At the ML-r²SCAN+rVV10 level, Fm-3m TiN(100) on F-43m AlP(110), fit 2 (remark: this method failed a lab check) shows a separation work of 0.8 J/m². According to ML-r²SCAN+rVV10, In(101) on a Nb2Se3(10-1) substrate (remark: this method failed a lab check) has a separation work of 0.6 J/m². According to ML-r²SCAN+rVV10, Pm-3m TbMg(110) on Cmcm InVO4(010) (remark: this method failed a lab check) has a separation work of 3.7 J/m². According to ML-r²SCAN+rVV10, Y2C(0001) on a hexagonal C(0001) substrate (remark: this method failed a lab check) has a separation work of 1.7 J/m². According to ML-r²SCAN+rVV10, hexagonal MoS2(0001) on an In2Se3(10-10) substrate, fit 2 (remark: this method failed a lab check) has a separation work of 0.2 J/m². At the ML-r²SCAN+rVV10 level, SnTe(111) on a CoB(110) substrate (remark: this method failed a lab check) shows a separation work of 1.8 J/m². According to ML-r²SCAN+rVV10, R-3m LaCuO2(01-12) on P63/mmc Sm(0001) (remark: this method failed a lab check) has a separation work of 1.9 J/m². According to ML-r²SCAN+rVV10, rhombohedral BaTiO3(11-20) on a Ta2S3(20-1) [C2/m] substrate (remark: this method failed a lab check) has a separation work of 0.6 J/m². According to ML-r²SCAN+rVV10, SnSb2Te4(0001) on a BeTe(110) substrate (remark: this method failed a lab check) has a separation work of 0.2 J/m². At the ML-r²SCAN+rVV10 level, Y2C3(100) on a ZnSb2O6(100) substrate (remark: this method failed a lab check) shows a separation work of 3.8 J/m². At the ML-r²SCAN+rVV10 level, Co2Si(100) on an AlGa3N4(010) [wurtzite (11-20)] substrate (remark: this method failed a lab check) shows a separation work of 3.0 J/m². At the ML-r²SCAN+rVV10 level, Fm-3m SrS(100) on I4/mmm Tb2O2Te(102) (remark: this method failed a lab check) shows a separation work of 0.9 J/m². At the ML-r²SCAN+rVV10 level, BaF2(110) on a Sb2Se3(100) substrate (remark: this method failed a lab check) shows a separation work of 0.2 J/m². According to ML-r²SCAN+rVV10, trigonal La2O3(01-11) on a CoGa(110) substrate (remark: this method failed a lab check) has a separation work of 1.1 J/m². At the ML-r²SCAN+rVV10 level, MoP2(111) on a Cu15Si4(110) substrate (remark: this method failed a lab check) shows a separation work of 2.6 J/m². According to ML-r²SCAN+rVV10, Zr5Te4(100) on a Bi2MoO6(120) substrate (remark: this method failed a lab check) has a separation work of 1.2 J/m². According to ML-r²SCAN+rVV10, Zr(0001) on a ZrSi2(010) substrate (remark: this method failed a lab check) has a separation work of 4.9 J/m². According to ML-r²SCAN+rVV10, Fm-3m CaF2(111) on Pnma La2TiO5(100) (remark: this method failed a lab check) has a separation work of 1.2 J/m². According to ML-r²SCAN+rVV10, Cr(100) on a NiAl(110) substrate (remark: this method failed a lab check) has a separation work of 3.0 J/m². According to ML-r²SCAN+rVV10, Cs2HgO2(001) on a BaPbO3(100) substrate (remark: this method failed a lab check) has a separation work of 0.4 J/m². According to ML-r²SCAN+rVV10, YB12(111) on an YRhO3(010) [Pcca] substrate (remark: this method failed a lab check) has a separation work of 3.7 J/m². At the ML-r²SCAN+rVV10 level, MgRh2O4(110) on a Tb(0001) substrate, fit 2 (remark: this method failed a lab check) shows a separation work of 5.7 J/m². According to ML-r²SCAN+rVV10, Hf2Si(001) on a t-HfO2(101) substrate (remark: this method failed a lab check) has a separation work of 2.4 J/m². At the ML-r²SCAN+rVV10 level, P63/mmc V2AlC(0001) on P31c Si3N4(10-10) (remark: this method failed a lab check) shows a separation work of 3.9 J/m². At the ML-r²SCAN+rVV10 level, NaCl(100) on a Pb2ZrTiO6(110) [perovskite (100)] substrate (remark: this method failed a lab check) shows a separation work of 0.9 J/m². At the ML-r²SCAN+rVV10 level, K2Se3(010) on a rhombohedral Ga2O3(0001) substrate (remark: this method failed a lab check) shows a separation work of 0.9 J/m². According to ML-r²SCAN+rVV10, Si(100) on a PtP2(100) substrate (remark: this method failed a lab check) has a separation work of 2.5 J/m². At the ML-r²SCAN+rVV10 level, R-3 CaPtF6(01-12) on Fd-3m Si(100), fit 2 (remark: this method failed a lab check) shows a separation work of 2.7 J/m². At the ML-r²SCAN+rVV10 level, ScPt3(100) on a TiO2(101) [I41/amd] substrate, fit 2 (remark: this method failed a lab check) shows a separation work of 1.6 J/m². At the ML-r²SCAN+rVV10 level, ZnSiN2(010) on a Ca4Bi2O(001) substrate (remark: this method failed a lab check) shows a separation work of 1.1 J/m². According to ML-r²SCAN+rVV10, P-43m Cu3NbS4(110) on I4/mmm Na2HgO2(001) (remark: this method failed a lab check) has a separation work of 0.7 J/m². At the ML-r²SCAN+rVV10 level, PbS(100) on a Ni3Sn4(001) substrate (remark: this method failed a lab check) shows a separation work of 0.9 J/m².